These calculated values have been blurred a little, so none is exact

At the approximate DFT-r2SCAN level, nickel hopping between interstitial positions in corundum alumina (R-3c) (doubly positive, unpaired electrons: 2) (remark: By the program's test, r2SCAN's top is a crossing of two electronic states, and not a smooth saddle) shows a migration barrier (in all three dimensions) of 3.26 eV.
According to approximate DFT-HSE06, Mn migration by the interstitial mechanism in GaAs (F-43m) (zinc-blende, charge +1, unpaired electrons: 4) has a migration barrier (in all three dimensions) of 0.31 eV.
According to approximate DFT-r2SCAN, diffusion of zirconium-site germanium via zirconium vacancies in monoclinic zirconia (P21/c) (net charge -4) has a migration barrier (along [0 0 1]) of 2.19 eV.
At the approximate DFT-r2SCAN level, diffusion of oxygen-site fluorine via oxygen vacancies in bixbyite scandium oxide (Ia-3) (triply positive) (remark: The guest and the vacancy have formal charges of one sign, so they may repel, and be kept together only by the definition) shows a migration barrier (in all three dimensions) of 1 eV.
According to approximate DFT-r2SCAN, germanium hopping between interstitial positions in β-silicon nitride (P63/m) (net charge 0) has a migration barrier (along [0 0 1]) of 0.29 eV.
According to approximate DFT-HSE06, Si migration by the vacancy mechanism in AlN (P63mc) (wurtzite, on Al's site, paired with a vacancy of Al, charge -2) has a migration barrier (within the (0 0 1) plane) of 3.71 eV.
According to approximate DFT-r2SCAN, zinc hopping between interstitial positions in zinc blende gallium phosphide (F-43m) (doubly positive) has a migration barrier (in all three dimensions) of 0.91 eV.
According to approximate DFT-r2SCAN, diffusion of silver-site manganese via silver vacancies in fcc silver (Fm-3m) has a migration barrier (in all three dimensions) of 0.73 eV.
According to approximate DFT-r2SCAN, carbon hopping between interstitial positions in rock salt magnesium oxide (Fm-3m) (net charge +4) has a migration barrier (in all three dimensions) of 2.45 eV.
According to approximate DFT-HSE06, germanium hopping between interstitial positions in hexagonal lanthanum oxide (P-3m1) (net charge +4) (remark: The lowest form's or the saddle's largest moves, in the smaller cell and then in HSE06, add up to over 0.8 Å, so HSE06's value is less sure) has a migration barrier (within the (0 0 1) plane) of 1.35 eV.
According to approximate DFT-r2SCAN, H migration by the interstitial mechanism in SiC (F-43m) (3C, charge -1) (remark: The final single points moved r2SCAN's barrier by -0.21 eV, so it depends on the k-points, or on which electronic state a run finds; At the lowest form or the saddle a carrier is only weakly bound, and spreads over much of the supercell) has a migration barrier (in all three dimensions) of 1.61 eV.
According to approximate DFT-r2SCAN, Se migration by the vacancy mechanism in WS2 (P63/mmc) (bulk 2H, on S's site, paired with a vacancy of S, charge 0) (remark: At the highest saddle the closed shell isn't the lowest electronic state; If the spin changes on the way, to 2 unpaired electrons, the barrier in r2SCAN could be as low as 3.18 eV; If the spin changes on the way, to 2 unpaired electrons, the barrier in HSE06 could be as low as 3.23 eV) has a migration barrier (within the (0 0 1) plane) of 3.01 eV.
According to approximate DFT-r2SCAN, diffusion of oxygen-site nitrogen via oxygen vacancies in rutile tin dioxide (P42/mnm) (singly positive) has a migration barrier (along [0 0 1]) of 2.26 eV.
According to approximate DFT-r2SCAN, fluorine hopping between interstitial positions in rutile titanium dioxide (P42/mnm) (singly negative) (remark: In r2SCAN a form with the displaced host atom further from the guest, or the host further rearranged, lies up to 0.2 eV below the lowest compact form) has a migration barrier (along [0 0 1]) of 0.08 eV.
According to approximate DFT-r2SCAN, diffusion of tungsten-site titanium via tungsten vacancies in bcc tungsten (Im-3m) has a migration barrier (in all three dimensions) of 1.61 eV.
According to approximate DFT-r2SCAN, Ar migration by the interstitial mechanism in SiO2 (P3221) (α-quartz, charge 0) has a migration barrier (along [0 0 1]) of 0.01 eV.
At the approximate DFT-r2SCAN level, arsenic hopping between interstitial positions in α-quartz germanium dioxide (P3121) (singly negative) shows a migration barrier (at least along [0 0 1]) of 1.79 eV.
According to approximate DFT-r2SCAN, oxygen hopping between interstitial positions in zinc blende boron nitride (F-43m) (net charge 0) has a migration barrier (in all three dimensions) of 2.18 eV.
According to approximate DFT-r2SCAN, titanium hopping between interstitial positions in zinc blende ZnSe (F-43m) (singly positive, unpaired electrons: 3) (remark: The search reached its limit of time before it had tried every likely hop, so a lower path is likelier than usual; If the spin changes on the way, to 1 unpaired electrons, the barrier in r2SCAN could be as low as 1.28 eV) has a migration barrier (in all three dimensions) of 1.33 eV.
At the approximate DFT-HSE06 level, Ca migration by the interstitial mechanism in MoS2 (P63/mmc) (bulk 2H, charge +2) (remark: r2SCAN's barrier changed by -0.28 eV from the smaller supercell to the larger, so it may not be converged in the cell's size) shows a migration barrier (within the (0 0 1) plane) of 1.74 eV.
At the approximate DFT-r2SCAN level, potassium hopping between interstitial positions in diamond-cubic carbon (Fd-3m) (singly positive) shows a migration barrier (in all three dimensions) of 2.04 eV.
According to approximate DFT-HSE06, sodium hopping between interstitial positions in diamond-cubic germanium (Fd-3m) (singly positive) has a migration barrier (in all three dimensions) of 0.59 eV.
According to approximate DFT-HSE06, B migration by the interstitial mechanism in LiTaO3 (R3c) (rhombohedral, charge +3) has a migration barrier (along [1 2 -1]) of 1.2 eV.